Calculated results with some random noise added

1. 2H-MoS2 (P63/mmc), O_S-Ta_Mo complex: approximate HSE06 binding energy (Fermi level at the conduction band's bottom) 0.18 eV
2. ferroelectric orthorhombic HfO2, C substituting for O immediately neighbouring one H atom in an interstitial position: approximate HSE06 energy lowering upon pairing, C_O(0) + H_i(+1) → C_O–H_i(+1) 1.58 eV
3. rock-salt MgO, V_Mg-H_i complex: approximate HSE06 binding energy with pair and constituents neutral 7.13 eV
4. monoclinic ZrO2, vacant Zr site next to substitutional Si on the Zr site: approximate HSE06 (remark: the host may rearrange around Si_Zr–v_Zr(0); the host may rearrange around v_Zr(0); v_Zr can rearrange into a lower defect) Fermi-level-dependent binding energy at the host's own trapped hole's level 0.5 eV